Estimates, from a fitted model

For each compound: ML-estimated Debye temperature [K]; ML-estimated rigidity modulus [GPa]; ML-estimated total thermal conductivity [W/m·K]
Tm2Rh3Se2 255, 48.9, 10.4
As2PtAu (No. 62) 204, 34.3, 6.8
Ba2AlNbO6 (barium aluminum niobate) (No. 225) 519, 101, 4.03
Zn0.12Ti1.88HfB2 528, 128, 27.5
Fe3Sn0.85Ge0.15 330, 52, 11.0
Au0.1Cu0.9Te2 (No. 164) 199, 20.8, 1.31
Er3Al2C 315, 55, 5.3
ZrTiNbVAs 361, 72, 16.7